Output of a DFT surrogate for real and hypothetical materials (not calculations).

Within ML-r2SCAN+U, Ca2MnO5Sc [Ima2, No. 46] is found to have an elastic stiffness constant C66 of 68.6 GPa. Within ML-r2SCAN, Mn3Co [Cmcm] is found to have an elastic stiffness constant C66 of 84.8 GPa. Cd2O3Zn [Cmc21, No. 36] was studied in ML-r2SCAN, where its elastic stiffness constant C66 equals 19.7 GPa. Ga2Mg3Y2 [C2/m, No. 12] was studied in ML-r2SCAN, where its elastic stiffness constant C66 equals 44.8 GPa. Within ML-r2SCAN, NaAg2LuF8 [Cm] is found to have an elastic stiffness constant C66 of 18.0 GPa. AuRh5Sc6 [Cmmm, No. 65] was studied in ML-r2SCAN, where its elastic stiffness constant C66 equals 30.5 GPa. C20H16Sb4O16La2 [P-1] was studied in ML-r2SCAN+rVV10, where its elastic stiffness constant C66 equals 12.2 GPa. Co2GeRu2Sc2Si [I4mm, No. 107] was studied in ML-r2SCAN, where its elastic stiffness constant C66 equals 113.7 GPa.